Values estimated by a neural network

Within ML-RPBE, a (111)-oriented surface of Sr₂Li₂Te₃ (space group C2/m) is found to have a RPBE adsorption energy of CO of -0.25 eV. Within ML-r²SCAN, a dilute Al solute in W (space group Pm3̄n) is found to have a heat of solution with respect to the pure elemental solute of 0.01 eV. Within ML-r²SCAN, calcium in hexagonal close-packed cobalt at 500 K is found to have a grain-boundary segregation free energy ΔG_seg of -1.39 eV. Within ML-r²SCAN, OsIr₃Au₄ (space group I4/mmm) is found to have a ħω_p of 5.16 eV. Within ML-r2SCAN+rVV10 with HSE06 band edges, the cubic CdSe(111)A/fluorite CaF₂(111) heterojunction is found to have a valence band discontinuity ΔE_v (positive if higher in CdSe) of 4.54 eV. KCa₂Nb₃O₁₀ (space group P2₁/c) was studied in ML-r²SCAN, where its shear modulus equals 43.5 GPa. Within ML-r2SCAN+rVV10, Ho₂HgSe₄ (space group Fd3̄m) is found to have a shear modulus of 18.5 GPa. A dilute Ge solute in Hf (space group P63/mmc) was studied in ML-r²SCAN, where its heat of solution with respect to the pure elemental solute equals -0.63 eV. Within ML-r2SCAN+rVV10, Sn6H16C5N2O7 (space group P-1) is found to have a hole effective mass m_h* of 3.2 m_0. an AlP/Ga₀.₆₈₇₅In₀.₃₁₂₅P heterostructure, pseudomorphic on GaAs₀.₈₁₂₅P₀.₁₈₇₅(001) was studied in ML-HSE06 with spin–orbit coupling (remark: this method failed a lab check), where its valence band discontinuity ΔE_v (positive if higher in AlP) equals -0.49 eV. Within ML-r2SCAN+D4, from the Fermi surface, Sr6Y2Hg5Bi4 (space group R-3m) is found to have a ⟨ħω_p⟩ of 1.78 eV. monolayer α-In2Se3 (octahedral In down) on Zn(0001) was studied in ML-r2SCAN+rVV10 with HSE06 band edges (remark: this method failed a lab check), where its barrier height Φ_Bn equals -0.52 eV. A (100)-oriented surface of Ta₆FeSi (space group Pm3̄) was studied in ML-BEEF-vdW, on RPBE's structures, where its BEEF-vdW hydrogen adsorption energy E_ads equals -0.82 eV. Sr₆TiSiAs₈ (space group P312) was studied in ML-HSE06 with spin-orbit coupling, where its estimated bandgap equals 0.97 eV. Within ML-r²SCAN, W₃Al₂GeSi₃ (space group C2) is found to have a ħω_p of 2.91 eV. Within ML-r²SCAN, Ca₁₂In₅Ga₅Cu₂ (space group Immm) is found to have an estimated bandgap of 0.00 eV. TmOF (space group R3̄m) (temperature: 300) was studied in ML-r2SCAN+D4, where its average LTC at 300 K excluding isotope scattering, from r2SCAN Boltzmann transport calculations equals 7.4 W/(m·K). amorphous Ti₀.₄Mg₀.₃₄Si₀.₂₆Ox was studied in ML-r2SCAN+rVV10 (remark: a learned potential made the glass), where its energy of formation ΔE_f equals -3.13 eV atom⁻¹. Within ML-HSE, a (112̄0)-oriented surface of Mg₅Zn₃Se₁₆ (space group R3̄) (from the bulk band edges) is found to have an ionisation energy of 5.80 eV. Within ML-r²SCAN, Ba₃Ge₄Te (space group Pnma) is found to have a shear modulus of 14.7 GPa. Mn₃FeRh₁₂ (space group Pmmm) was studied in ML-r²SCAN, where its ħω_p equals 3.82 eV. an InAs/Mg₀.₈₇₅Zn₀.₁₂₅Se heterostructure, pseudomorphic on InAs(001) was studied in ML-HSE06 with spin–orbit coupling (remark: this method failed a lab check), where its valence band discontinuity ΔE_v (positive if higher in InAs) equals 1.49 eV. Within ML-r2SCAN with HSE06 band edges, ErBi on ZnO(000-1) (remark: this method failed a lab check; 4f levels left out) is found to have a barrier height Φ_Bn of 0.13 eV. A (131)-oriented surface of Na₂BeGe₂O₆ (space group Fdd2) (from the bulk band edges) was studied in ML-HSE, where its ionisation energy equals 7.94 eV.